# Machine-learning estimates for possibly hypothetical materials (not calculations)

With ML-r2SCAN, we obtain for InY3S6 (space group #11) an ω_max of 367 cm⁻¹.

With ML-r2SCAN, we obtain for ZnAgSn3B2Rh6 (space group #6) an unscreened Drude plasma energy of 3.45 eV.